Predictions of a model fitted to DFT (not first-principles results).

Within ML-HSE, Li$_2$(NH$_3$)$_2$Te(10$\bar{1}$1) surface (space group #164) (from the bulk band edges) is found to have an ionization energy of 4.3 eV.
Within ML-HSE, the (20-3) surface of ZrS3 (space group P21/m) (from the bulk band edges) is found to have an ionization energy of 6.5 eV.
CaSnH$_8$C$_3$S$_2$O$_4$(10$\bar{1}$6) surface (space group #164) (from the bulk band edges) was studied in ML-r²SCAN, where its ionization energy equals 5.9 eV.
CaYO$_2$F(11$\bar{2}$0) surface (space group #160) (from the bulk band edges) was studied in ML-r²SCAN, where its ionization energy equals 5.0 eV.
Within ML-HSE, Sr$_3$AlP$_3$(001) surface (space group #64) (from the bulk band edges) is found to have an ionization energy of 3.7 eV.
Within ML-r2SCAN+rVV10, the (11-1) surface of Bi2MnHfS6 (space group P21/c) (from the bulk band edges) is found to have an ionization energy of 5.5 eV.
Within ML-HSE, natisite-type Na$_2$TiGeO$_5$(001) surface (from the bulk band edges) is found to have an ionization energy of 4.7 eV.
The (001) surface of Sr3Si2As4 (space group C2/c) (from the bulk band edges) was studied in ML-r2SCAN+rVV10, where its ionization energy equals 4.2 eV.
Within ML-r2SCAN+rVV10, NaBi$_2$VO$_6$(20$\bar{1}$) surface (space group #9) (from the bulk band edges) is found to have an ionization energy of 6.2 eV.
Within ML-r²SCAN, Ta$_2$WO$_6$(100) surface (space group #136) (from the bulk band edges) is found to have an ionization energy of 5.1 eV.
Within ML-r²SCAN, La$_2$Mg$_3$Sn$_2$WO$_{12}$(11$\bar{2}$1) surface (space group #173) (from the bulk band edges) is found to have an ionization energy of 4.5 eV.
The (111) surface of Ba2CoMoO6 (space group Fm-3m) (from the bulk band edges) was studied in ML-HSE, where its ionization energy equals 4.8 eV.